Estimates, from a fitted model

# ML-estimated band gap [electronvolts]
KScGeB<sub>4</sub>O<sub>10</sub> | 5.29
Cd5.4Mg0.6P7 | 1.20
LuSeI (P2<sub>1</sub>/c) | 2.94
MgCd<sub>4</sub>Te<sub>5</sub> | 1.84
V0.15Ti0.85S2 | 0.48
Mg<sub>0.97</sub>Be<sub>0.03</sub>SiO<sub>3</sub> | 8.39
Mn<sub>3</sub>V<sub>1.84</sub>P<sub>0.16</sub>O<sub>8</sub> | 2.15
MgTi2(AsO5)2 | 3.24
HgS0.75Se0.25 | 0.74
Hf<sub>0.92</sub>Mn<sub>0.08</sub>S<sub>2</sub> | 2.00
calcium pyrosulfate | 8.06
CdP<sub>2</sub>Se<sub>4</sub> | 1.92
Cd<sub>2</sub>Ti<sub>2</sub>Ag<sub>7</sub>PO<sub>12</sub> | 2.20
C6.3Ag0.7S2N2F5 | 2.54
Co<sub>6</sub>In<sub>32</sub>S<sub>21</sub> (P31m) | 1.15
V<sub>2</sub>Pb<sub>4</sub>S<sub>6</sub>O<sub>21</sub> | 3.06
SnBiSbTe<sub>3.8</sub>S<sub>0.2</sub> | 0.29
Ga<sub>0.95</sub>Sb<sub>1.05</sub>Te<sub>0.15</sub> | 0.66
La<sub>0.5</sub>Y<sub>0.5</sub>H<sub>3</sub> | 2.26
Ca0.16Sr1.84ScSbO6 | 3.81
MnAg<sub>2</sub>SiS<sub>4</sub> | 2.74
Ca<sub>6</sub>Cr<sub>2</sub>Y<sub>6</sub>FeO<sub>19</sub> | 2.65
Rb₂TeH₂IrCl₁₂ | 1.77
BaPrAgTe<sub>2</sub>Se | 1.55